These calculated values have been blurred a little, so none is exact.

As for a MgCl$_{2}$/MoS$_{2}$ van der Waals heterostructure (remark: this method failed a lab check: barrier for holes), the valence-band edge of MoS$_{2}$ above that of MgCl$_{2}$ with approximate r2SCAN+rVV10 with HSE06 band edges comes out at 3.5 eV.
For a MoSe$_{2}$/ZrS$_{2}$ van der Waals heterostructure (remark: this method failed a lab check: barrier for holes), approximate r2SCAN+rVV10 with HSE06 band edges gives the valence-band edge of ZrS$_{2}$ above that of MoSe$_{2}$ as -1.1 eV.
Based on approximate r2SCAN+rVV10 with HSE06 band edges, the valence-band edge of WSe$_{2}$ above that of InSe for an InSe/WSe$_{2}$ van der Waals heterostructure (remark: this method failed a lab check: barrier for holes) is estimated at about 1.83 eV.
Note that the approximate r2SCAN+rVV10 with HSE06 band edges valence-band edge of HfSSe above that of HfNI for a HfNI/HfSSe van der Waals heterostructure (remark: this method failed a lab check: barrier for holes) is -1.33 eV.
When a PtSeS/BiOBr van der Waals heterostructure (remark: this method failed a lab check: barrier for holes) is treated with approximate r2SCAN+rVV10 with HSE06 band edges, the valence-band edge of BiOBr above that of PtSeS is -1.3 eV.
